amorphous Si71P14Zn11La4 oxide was studied in ML-r2SCAN+rVV10 (remark: a learned potential made the glass), where its Young's modulus of elasticity equals 59 GPa.

Within ML-r2SCAN+rVV10, amorphous Hf81Ti11W8 oxide (remark: a learned potential made the glass) is found to have a Young's modulus of elasticity of 131 GPa.

glassy Si38Se31Te31 was studied in ML-r2SCAN+rVV10 (remark: a learned potential made the glass), where its Young's modulus of elasticity equals 17.5 GPa.

Within ML-r2SCAN+rVV10, glassy Zn20Se80 (remark: a learned potential made the glass) is found to have a Young's modulus of elasticity of 18.6 GPa.

glassy Hf0.8Mg0.14Y0.06O1.114N0.477 was studied in ML-r2SCAN+rVV10 (remark: a learned potential made the glass), where its Young's modulus of elasticity equals 154 GPa.

amorphous La39Al29Hf23Sc9 oxide was studied in ML-r2SCAN+rVV10 (remark: a learned potential made the glass), where its Young's modulus of elasticity equals 107 GPa.

glassy 42TeO2–30SnO2–28WO3 (mol%) was studied in ML-r2SCAN+rVV10 (remark: a learned potential made the glass), where its Young's modulus of elasticity equals 58 GPa.

glassy Zr0.6Y0.2Mg0.2O0.68N0.68 was studied in ML-r2SCAN+rVV10 (remark: a learned potential made the glass), where its Young's modulus of elasticity equals 132 GPa.

Within ML-r2SCAN+rVV10, glassy Si0.73Mg0.27O0.182N1.032 (remark: a learned potential made the glass) is found to have a Young's modulus of elasticity of 206 GPa.

Within ML-r2SCAN+rVV10, glassy 28.2Al2O3–24.4Ta2O5–47.3HfO2 (mol%) (remark: a learned potential made the glass) is found to have a Young's modulus of elasticity of 128 GPa.

Within ML-r2SCAN+rVV10, amorphous Al81Se15B4 oxynitride with 9% N (remark: a learned potential made the glass) is found to have a Young's modulus of elasticity of 144 GPa.

glassy C70Sr30 (2.469 g/cc) was studied in ML-r2SCAN+rVV10 (remark: a learned potential made the glass), where its Young's modulus of elasticity equals 95 GPa.

amorphous Y33B35N18Si14 at 2.620 g/cm³ was studied in ML-r2SCAN+rVV10 (remark: a learned potential made the glass), where its Young's modulus of elasticity equals 156 GPa.

Within ML-r2SCAN+rVV10, glassy 40Ta2O5–20P2O5–33.3MgO–6.7K2O (mol%) (remark: a learned potential made the glass) is found to have a Young's modulus of elasticity of 73 GPa.

glassy 33.3Bi2O3–38.5HfO2–14.8Nb2O5–13.3TeO2 (mol%) was studied in ML-r2SCAN+rVV10 (remark: a learned potential made the glass), where its Young's modulus of elasticity equals 67 GPa.

Within ML-r2SCAN+rVV10, amorphous Zn53Ga39Al8 oxide (remark: a learned potential made the glass) is found to have a Young's modulus of elasticity of 98 GPa.

glassy 88.9TeO2–11.1Al2O3 (mol%) was studied in ML-r2SCAN+rVV10 (remark: a learned potential made the glass), where its Young's modulus of elasticity equals 49.2 GPa.

melt-quenched amorphous Co79Zr12Si5Cu4 was studied in ML-r²SCAN (remark: a learned potential made the glass; the modulus is about 15% above a fully relaxed glass's), where its Young's modulus of elasticity equals 144 GPa.

glassy Si69Hf31 (2.531 g/cc) was studied in ML-r2SCAN+rVV10 (remark: a learned potential made the glass), where its Young's modulus of elasticity equals 141 GPa.

Within ML-r2SCAN+rVV10, glassy Y0.85La0.15O0.782N0.479 (remark: a learned potential made the glass) is found to have a Young's modulus of elasticity of 96 GPa.

Within ML-r2SCAN+rVV10, glassy P64As10Si26 (remark: a learned potential made the glass) is found to have a Young's modulus of elasticity of 48.9 GPa.

glassy 26.6Al2O3–51.9TiO2–21.5SiO2 (mol%) was studied in ML-r2SCAN+rVV10 (remark: a learned potential made the glass), where its Young's modulus of elasticity equals 119 GPa.

melt-quenched amorphous Co72B17Mg11 was studied in ML-r²SCAN (remark: a learned potential made the glass; the modulus is about 15% above a fully relaxed glass's), where its Young's modulus of elasticity equals 147 GPa.

Within ML-r²SCAN, melt-quenched amorphous W73Ir24Fe3 (remark: a learned potential made the glass; the modulus is about 15% above a fully relaxed glass's) is found to have a Young's modulus of elasticity of 224 GPa.